Properties predicted by machine learning for materials that may not exist (not simulated directly).

Q: What does ML-r2SCAN meta-GGA give for amorphous Hf32Ni29La23Nb16 oxide (remark: a learned potential made the glass)?
A: The static k value is 20.4.

Task: estimate the ML-r2SCAN meta-GGA result for the MoRe3C2 (10-10) surface (space group No. 187).
Answer: E_surf 3.60 J/m²

Task: estimate the ML-r2SCAN meta-GGA result for Rb2Sc2PtO6 (space group C2/m).
Answer: electron band mass 3.2 mₑ

Task: estimate the ML-r2SCAN+U result for Na14Mn2O9 (space group No. 147) (remark: without LO-TO splitting).
Answer: top zone-centre optical mode 491 cm^-1

Q: What does ML-r2SCAN with hybrid band edges give for the interface between Pr0.8Tb0.2O1.5 and InP (remark: a learned potential made the glass; this method failed a lab check; 4f levels left out)?
A: The ΔEc (Pr0.8Tb0.2O1.5 minus InP) is 2.27 eV.

Task: estimate the ML-r2SCAN+rVV10 result for the (103) surface of LaAl2Si2 (space group P4/nmm).
Answer: electron work function 3.94 eV

Task: estimate the ML-r2SCAN meta-GGA result for Si19.4Al15.7B6.2O33.5N25.3 glass (remark: a learned potential made the glass).
Answer: static k value 7.19

Q: What does ML-r2SCAN meta-GGA give for a dilute Sc impurity in iron (space group No. 225)?
A: The enthalpy of dissolution of the solute from its elemental form is 0.65 eV.